Approximate values from a learned model (not simulated directly)

| crystal | method | remark | estimated optical band gap E_g from the Tauc plot [eV] |
|---|---|---|---|
| non-crystalline gallium-antimony-tellurium-selenium (11 at.% Ga, 47 at.% Sb, 17 at.% Te and 25 at.% Se) | ML-r2SCAN with HSE06's shift | a learned potential made the glass; this method failed a lab check | 0.6 |
| amorphous P50Ge23Si22In5 oxide | ML-r2SCAN with HSE06's shift | a learned potential made the glass; this method failed a lab check | 5.6 |
| amorphous B oxynitride with 10% N | ML-r2SCAN with HSE06's shift | a learned potential made the glass; this method failed a lab check | 6.5 |
| non-crystalline Sn-K-In-O (cation ratio Sn:K:In = 64:21:15) | ML-r2SCAN with HSE06's shift | a learned potential made the glass; this method failed a lab check | 2.4 |
| non-crystalline Ga-doped SiO2 (17 cation % Ga) | ML-r2SCAN with HSE06's shift | a learned potential made the glass; this method failed a lab check | 5.7 |
| non-crystalline Hf-Ti-Si-Y-O (cation ratio Hf:Ti:Si:Y = 55:26:10:9) | ML-r2SCAN with HSE06's shift | a learned potential made the glass; this method failed a lab check | 4.4 |
| non-crystalline Al-P-Na-La-O (cation ratio Al:P:Na:La = 61:16:16:7) | ML-r2SCAN with HSE06's shift | a learned potential made the glass; this method failed a lab check | 6.4 |
| non-crystalline Ba-Ti-Ta-Nb-O (cation ratio Ba:Ti:Ta:Nb = 36:26:20:18) | ML-r2SCAN with HSE06's shift | a learned potential made the glass; this method failed a lab check | 4.6 |